Learned estimates of DFT results for possibly hypothetical materials (not first-principles results).

ML-r2SCAN gives BaFe₄Au₂Sn₄ in I4̄2m a single-crystal elastic constant C12 of 51 GPa.
ML-r²SCAN+U predicts that C₁₅H₁₈O₂S in P2₁ has a single-crystal elastic constant C12 of 7 GPa.
ML-r²SCAN+rVV10 predicts that Ag₂GeTe₂AsSe₃ in Cmc2₁ has a single-crystal elastic constant C12 of 32 GPa.
ML-r2SCAN predicts that LaNi₄In₆ in I4̄2m has a single-crystal elastic constant C12 of 48 GPa.
ML-r2SCAN predicts that TiMgFe4 in F-43m has a single-crystal elastic constant C12 of 83 GPa.
ML-r2SCAN gives LaCoRh₂Ga₄ in R3̄m a single-crystal elastic constant C12 of 92 GPa.
ML-r2SCAN gives La7Ga15CuAg7Pt9 in P3m1 a single-crystal elastic constant C12 of 86 GPa.
ML-r²SCAN+rVV10 predicts that ordered Y₃Zr₃BiTe₀.₅Se₆.₅ in P1 has a single-crystal elastic constant C12 of 42 GPa.
ML-r²SCAN+U gives Mn₂ZnCo₂WO₁₁ in Immm a single-crystal elastic constant C12 of 100 GPa.
ML-r2SCAN gives Ca₂Ge₆In in P3̄m1 a single-crystal elastic constant C12 of 43 GPa.
ML-r2SCAN gives La₁₉Sc₃In₄Ru₂ in R3m a single-crystal elastic constant C12 of 26 GPa.
ML-r2SCAN gives Zn₅Ga₁₂Ni₂Au₅ in Cmmm a single-crystal elastic constant C12 of 76 GPa.